Estimates for ideal, clean interfaces

ML-predicted r2SCAN+rVV10 run on TmTl (110) (Pm-3m) grown on SrZn2P2 (0001) (P-3m1) (remark: this method failed a lab check: work of separation) finished: work of separation = 1.6 J/m²
ML-predicted r2SCAN+rVV10 run on Rh (001) bonded to WO2 (111) (remark: this method has passed no lab check, and failed one on pairs that react) finished: work of separation = 2.4 J/m²
ML-predicted r2SCAN+rVV10 run on Hf3Ge (110) (P42/n) grown on Tm (0001) (P63/mmc) finished: work of separation = 3.1 J/m²
ML-predicted r2SCAN+rVV10 run on SnO2 (100) (P42/mnm) grown on AlInP2 (112) (P-4m2) [zincblende (110)] finished: work of separation = 1.5 J/m²
ML-predicted r2SCAN+rVV10 run on MoGe2 (100) (Pnma) grown on NbPd3 (001) (I4/mmm) finished: work of separation = 3.7 J/m²
ML-predicted r2SCAN+rVV10 run on Y2C (0001) (R-3m) grown on PrN (100) (Fm-3m) (remark: this method failed a lab check: work of separation) finished: work of separation = 1.4 J/m²
ML-predicted r2SCAN+rVV10 run on BaAl2Te4 (100) (P4/nbm) grown on MnTe (10-10) (P63/mmc) finished: work of separation = 0.3 J/m²
ML-predicted r2SCAN+rVV10 run on V2AlC (0001) (P63/mmc) grown on SiO2 (101) (P41212) (remark: this method failed a lab check: work of separation) finished: work of separation = 3.2 J/m²
ML-predicted r2SCAN+rVV10 run on Au (111) bonded to TiC (110) (remark: this method has passed no lab check, and failed one on pairs that react) finished: work of separation = 2.9 J/m²
ML-predicted r2SCAN+rVV10 run on GeO2 (110) (P42/mnm) grown on KTaO3 (110) (Pm-3m) finished: work of separation = 0.6 J/m²
ML-predicted r2SCAN+rVV10 run on CuInS2 (110) (I-42d) grown on TiNb3O6 (10-11) (R-3) finished: work of separation = 1 J/m²
ML-predicted r2SCAN+rVV10 run on Pbcn Mo2C(010) on Pnnm CuSe2(001) finished: work of separation = 2.9 J/m²